About these data: all values are estimated by a machine-learned model of the named method and are neither calculated nor measured. Some random noise has been added.

We consider Se substituting for Ge with the Ta_Ge substitutional defect as its nearest neighbour in SiGe (F-43m), for which the surrogate HSE06 defect binding energy (pair and separate parts all uncharged, positive means bound) is 0.6 eV.
Note that the surrogate r2SCAN+rVV10 relaxed work of separation (impurity left on the energetically preferred surface) for an interface holding an amount of Mg equivalent to 1 ML between In(101) and YF3(010) (β-YF3 structure) (remark: this method failed a lab check: a work of adhesion's change between two substrates) is about 0.8 J/m².
The predicted defect-pair binding energy for interstitial O directly beside one W atom in place of a host Si atom in Si (Fd-3m) (remark: all defects neutral), using surrogate HSE06, is 0.6 eV.
The surrogate HSE06 prediction for the binding energy of a complex of the Cu-on-Ge substitution and In at a site normally held by Ge at nearest-neighbour separation in SiGe (remark: all defects neutral) is about 0.4 eV.
System: a single N atom replacing Si at the junction of Ni3Ge and Si(111) (remark: an idealized interface); functional: surrogate r2SCAN; dopant segregation energy: about -1.3 eV.
Question: For the Mg_Si substitutional defect placed at the ScGe-on-Si(110) interface (remark: an idealized interface), what is the segregation energy (minimum dopant energy over interface sites minus its energy within the semiconductor) in surrogate r2SCAN? Answer: about -4.1 eV.
Surrogate HSE06 predicts the pair binding energy (neutral charge states, negative if unbound) for Te on the S sublattice and an interstitial B atom side by side in bulk 2H-MoS2 to be 0.1 eV.
Next is the nearest-neighbour configuration of an empty N lattice site and one Sb atom in place of a host Al atom in AlN, where surrogate HSE06 puts the binding energy (neutral pair relative to its separate neutral parts, positive if bound) at 2.7 eV.
Turning to Pt-ended PtCoO2(0001) (delafossite structure) covered first with B at a dose of 2.1e14 cm^-2 and then with Au(111) (remark: this method has passed no lab check, and failed one on pairs that react), the surrogate r2SCAN+rVV10 interfacial work of separation amounts to 3.3 J/m2.
Entry for Cd at a site normally held by Hf and one Al atom in place of a host Si atom side by side in HfSiO4 (I41/amd) (remark: all defects neutral): surrogate HSE06 pairwise binding energy = about -0.6 eV.
The predicted pairing energy (isolated neutral defects minus neutral pair, positive if bound) for Au substituting for Ga next to vanadium on the Ga sublattice in crystalline InGaZnO4, with Ga and Zn ordered in rows, using surrogate HSE06, is 2.85 eV.
For a vacant S site directly beside a single Zn adatom in monolayer WS2 (remark: all defects neutral), the pair binding energy at the surrogate HSE06 level of theory is 2.4 eV.
For the Au(001)/MgO(001) (rock salt structure) junction incorporating Al at 3.8 atoms per nm² (remark: not checked against measurements), the interfacial work of separation at the surrogate r2SCAN level of theory is about 0.60 J/m2.
According to surrogate HSE06, the association energy (energy released on pairing, with all species neutral) for a pair of adjacent defects in monolayer MoTe2 comprising a single H atom replacing Mo and an extra Al atom on the monolayer equals 3.6 eV.
For the neutral-interstitial binding energy for the defect in Si (Fd-3m) made by adding Zr at an interstitial site to the AlV cluster, the surrogate HSE06 value is 2.49 eV.
According to surrogate HSE06, the interstitial detachment energy (cost of moving the added interstitial far from the cluster, all species neutral) for the defect in silicon made by adding a single Li interstitial to a vacant site bordered by three Ge in substitutional positions equals about 1.6 eV.
Based on surrogate r2SCAN, the relaxed work of adhesion for Tl(0001) on Mo2C(110) (ζ-Fe2N structure) with 0.45 ML of Cl where the two meet (remark: not checked against measurements) is estimated at 0.39 J/m².
